- La0.5Y0.5InO3/BaHf0.75Ti0.25O3, pseudomorphic on YSc0.25In0.75O3(001): an ML model of a dielectric-dependent hybrid+SOC (remark: this method failed a lab check) conduction-band offset (BaHf0.75Ti0.25O3 minus La0.5Y0.5InO3) -0.68 eV
- Y0.5Bi0.5Sc0.75Lu0.25O3/CaZr0.5Ti0.5O3 on GdScO3(001): an ML model of a dielectric-dependent hybrid+SOC (remark: this method failed a lab check) conduction-band offset (CaZr0.5Ti0.5O3 minus Y0.5Bi0.5Sc0.75Lu0.25O3) -0.68 eV
- La0.5Bi0.5Al0.75Sc0.25O3/NaSbO3, pseudomorphic on BaSnO3(001): an ML model of a dielectric-dependent hybrid+SOC (remark: this method failed a lab check) conduction-band offset (NaSbO3 minus La0.5Bi0.5Al0.75Sc0.25O3) -2.24 eV
- PbSnO3/BaTiO3, pseudomorphic on PbZr0.5Sn0.5O3(001): an ML model of a dielectric-dependent hybrid+SOC (remark: this method failed a lab check) conduction-band offset (BaTiO3 minus PbSnO3) -0.25 eV
- K0.5Ag0.5NbO3/AgNbO3 on BiScO3(001): an ML model of a dielectric-dependent hybrid+SOC (remark: this method failed a lab check) conduction-band offset (AgNbO3 minus K0.5Ag0.5NbO3) -0.07 eV
- β-Al0.75In0.25GaO3/β-(Al0.75Ga0.25)2O3, pseudomorphic on β-Al0.75In0.5Ga0.75O3(001): an ML model of a dielectric-dependent hybrid+SOC (remark: this method failed a lab check) conduction-band offset (β-Al1.5Ga0.5O3 minus β-Al0.75In0.25GaO3) 0.75 eV
- KTaO3/Ba0.5Pb0.5TiO3, pseudomorphic on PbTiO3(001): an ML model of a dielectric-dependent hybrid+SOC (remark: this method failed a lab check) conduction-band offset (Ba0.5Pb0.5TiO3 minus KTaO3) -0.19 eV
- β-Al1.25In0.5Ga0.25O3/β-Al0.75In0.5Ga0.75O3, pseudomorphic on β-Ga2O3(010): an ML model of a dielectric-dependent hybrid+SOC (remark: this method failed a lab check) conduction-band offset (β-Al0.75In0.5Ga0.75O3 minus β-Al1.25In0.5Ga0.25O3) -0.45 eV
- β-Al1.25In0.5Ga0.25O3/β-Al1.5In0.25Ga0.25O3, pseudomorphic on β-Al0.75In0.25GaO3(−201): an ML model of a dielectric-dependent hybrid+SOC (remark: this method failed a lab check) conduction-band offset (β-Al1.5In0.25Ga0.25O3 minus β-Al1.25In0.5Ga0.25O3) 0.36 eV
- YScO3/NaSbO3, pseudomorphic on PbHfO3(001): an ML model of a dielectric-dependent hybrid+SOC (remark: this method failed a lab check) conduction-band offset (NaSbO3 minus YScO3) -4.04 eV
- LaAl0.75Y0.25O3/LaAl0.5In0.5O3 on Ba0.5Ca0.5TiO3(001): an ML model of a dielectric-dependent hybrid+SOC (remark: this method failed a lab check) conduction-band offset (LaAl0.5In0.5O3 minus LaAl0.75Y0.25O3) 0.06 eV
- NaTa0.25Nb0.75O3/NaTaO3, pseudomorphic on SrTiO3(001): an ML model of a dielectric-dependent hybrid+SOC (remark: this method failed a lab check) conduction-band offset (NaTaO3 minus NaTa0.25Nb0.75O3) 0.64 eV
- Sr0.5Ca0.5Hf0.75Sn0.25O3/SrSnO3, pseudomorphic on BaSnO3(001): an ML model of a dielectric-dependent hybrid+SOC (remark: this method failed a lab check) conduction-band offset (SrSnO3 minus Sr0.5Ca0.5Hf0.75Sn0.25O3) -2.53 eV
- Ba0.5Ca0.5Zr0.75Sn0.25O3/PbHfO3 on LaScO3(001): an ML model of a dielectric-dependent hybrid+SOC (remark: this method failed a lab check) conduction-band offset (PbHfO3 minus Ba0.5Ca0.5Zr0.75Sn0.25O3) -1.34 eV
- β-Al0.5In0.5GaO3/β-Al0.25In0.25Ga1.5O3, pseudomorphic on β-Al0.25Ga1.75O3(010): an ML model of a dielectric-dependent hybrid+SOC (remark: this method failed a lab check) conduction-band offset (β-Al0.25In0.25Ga1.5O3 minus β-Al0.5In0.5GaO3) 0.12 eV
- LaAlO3/AgTa0.25Nb0.75O3, pseudomorphic on NaSbO3(001): an ML model of a dielectric-dependent hybrid+SOC (remark: this method failed a lab check) conduction-band offset (AgTa0.25Nb0.75O3 minus LaAlO3) -2.38 eV
- PbHf0.75Sn0.25O3/Ca0.5Pb0.5Zr0.5Hf0.5O3, pseudomorphic on Sr0.5Ca0.5HfO3(001): an ML model of a dielectric-dependent hybrid+SOC (remark: this method failed a lab check) conduction-band offset (Ca0.5Pb0.5Zr0.5Hf0.5O3 minus PbHf0.75Sn0.25O3) 1.65 eV
- β-Al0.75Ga1.25O3/β-Al1.5In0.25Ga0.25O3 on β-Al0.25Ga1.75O3(010): an ML model of a dielectric-dependent hybrid+SOC (remark: this method failed a lab check) conduction-band offset (β-Al1.5In0.25Ga0.25O3 minus β-Al0.75Ga1.25O3) 0.18 eV
- NaTaO3/Ba0.5Sr0.5TiO3, pseudomorphic on PrScO3(001): an ML model of a dielectric-dependent hybrid+SOC (remark: this method failed a lab check) conduction-band offset (Ba0.5Sr0.5TiO3 minus NaTaO3) -0.41 eV
- NaTa0.5Sb0.5O3/K0.5Ag0.5Nb0.75Sb0.25O3, pseudomorphic on GdScO3(001): an ML model of a dielectric-dependent hybrid+SOC (remark: this method failed a lab check) conduction-band offset (K0.5Ag0.5Nb0.75Sb0.25O3 minus NaTa0.5Sb0.5O3) -1.40 eV
- β-(In0.125Ga0.875)2O3/β-(Al0.375Ga0.625)2O3, pseudomorphic on β-Al1.25Ga0.75O3(010): an ML model of a dielectric-dependent hybrid+SOC (remark: this method failed a lab check) conduction-band offset (β-Al0.75Ga1.25O3 minus β-In0.25Ga1.75O3) 1.15 eV
- β-(Al0.375Ga0.625)2O3/β-Al0.5In0.25Ga1.25O3, pseudomorphic on β-Ga2O3(−201): an ML model of a dielectric-dependent hybrid+SOC (remark: this method failed a lab check) conduction-band offset (β-Al0.5In0.25Ga1.25O3 minus β-Al0.75Ga1.25O3) -0.30 eV
- NaTaO3/La0.5Bi0.5ScO3, pseudomorphic on BaSnO3(001): an ML model of a dielectric-dependent hybrid+SOC (remark: this method failed a lab check) conduction-band offset (La0.5Bi0.5ScO3 minus NaTaO3) 0.60 eV
- β-In0.5Ga1.5O3/β-Al0.5In0.5GaO3 on β-Al0.75Ga1.25O3(−201): an ML model of a dielectric-dependent hybrid+SOC (remark: this method failed a lab check) conduction-band offset (β-Al0.5In0.5GaO3 minus β-In0.5Ga1.5O3) 0.27 eV
- PbZr0.5Ti0.5O3/PbTiO3, pseudomorphic on Sr0.5Pb0.5SnO3(001): an ML model of a dielectric-dependent hybrid+SOC (remark: this method failed a lab check) conduction-band offset (PbTiO3 minus PbZr0.5Ti0.5O3) -0.64 eV
- La0.5Bi0.5Al0.75Sc0.25O3/SrZrO3 on SrTiO3(001): an ML model of a dielectric-dependent hybrid+SOC (remark: this method failed a lab check) conduction-band offset (SrZrO3 minus La0.5Bi0.5Al0.75Sc0.25O3) 0.98 eV
- BaSnO3/K0.5Ag0.5TaO3, pseudomorphic on PbSnO3(001): an ML model of a dielectric-dependent hybrid+SOC (remark: this method failed a lab check) conduction-band offset (K0.5Ag0.5TaO3 minus BaSnO3) 0.77 eV
- β-AlIn0.25Ga0.75O3/β-Al0.25In0.25Ga1.5O3 on β-Al0.25In0.5Ga1.25O3(001): an ML model of a dielectric-dependent hybrid+SOC (remark: this method failed a lab check) conduction-band offset (β-Al0.25In0.25Ga1.5O3 minus β-AlIn0.25Ga0.75O3) -0.49 eV
- β-Ga2O3/β-AlIn0.25Ga0.75O3, pseudomorphic on β-Al0.5Ga1.5O3(010): an ML model of a dielectric-dependent hybrid+SOC (remark: this method failed a lab check) conduction-band offset (β-AlIn0.25Ga0.75O3 minus β-Ga2O3) 0.61 eV
- β-Al0.5In0.25Ga1.25O3/β-(Al0.375Ga0.625)2O3, pseudomorphic on β-Al0.5Ga1.5O3(−201): an ML model of a dielectric-dependent hybrid+SOC (remark: this method failed a lab check) conduction-band offset (β-Al0.75Ga1.25O3 minus β-Al0.5In0.25Ga1.25O3) 0.35 eV
- β-AlGaO3/β-(In0.125Ga0.875)2O3, pseudomorphic on β-Al1.25In0.5Ga0.25O3(−201): an ML model of a dielectric-dependent hybrid+SOC (remark: this method failed a lab check) conduction-band offset (β-In0.25Ga1.75O3 minus β-AlGaO3) -0.82 eV
- BaTiO3/LaInO3, pseudomorphic on KNbO3(001): an ML model of a dielectric-dependent hybrid+SOC (remark: this method failed a lab check) conduction-band offset (LaInO3 minus BaTiO3) 1.67 eV